Estimates from a network trained on simulations for materials that may not exist (not simulated directly)

1. Zn3Ga9Sn4N4 in C2: ML-PBEsol magnetic moment 0.000 μB per atom
2. HfTi2Si3 in Cmcm: ML-r2SCAN imaginary part of the dielectric constant due to interband transitions at 1.5 eV 24.0
3. NiGe2VO7 in C2: ML-r2SCAN shifted to the HSE06 gap n(0) 2.01
4. Sc6P3SeS2 in C2/m: ML-r2SCAN calculated density 3.73 g/cc
5. Hf6CoAl2 in P-62m: ML-r2SCAN intensity reflection coefficient at 450 nm 50.3 %
6. SnBr2 in P212121: ML-r2SCAN+rVV10 energy separation between the two lowest conduction bands 0.01 eV
7. LaPaTiO6 in C2/m: ML-r2SCAN with spin–orbit coupling valence-band spin splitting 0.00 meV
8. Sr6BiSb2V in P21/c: ML-r2SCAN+rVV10 cohesive energy including spin-orbit coupling 3.19 eV/atom
9. CaIBr in Cmc21: ML-r2SCAN+rVV10 shifted to the HSE06 gap ideal solar cell efficiency η (thickness L = 0.5 μm, direct absorption) 0.0 %
10. Ba2TbHfNbTeO11 in I4/m: ML-r2SCAN dimensionless Fröhlich coupling strength for electrons 3.49
11. RbNa3Li12Si4O16 in I4/m: ML-r2SCAN shifted to the HSE06 gap estimated onset energy in excess of the band gap E_g 0.660 eV
12. Ti4GeSiC2 in F-43m: ML-r2SCAN 400–700 nm absorption cross section per volume of a sphere in water in the small-particle limit 13.7 μm²/μm³